CPbTa2 in P63/mmc, no. 194, (10-11)-oriented surface by ML-RPBE => H adsorption energy (RPBE) -0.68 eV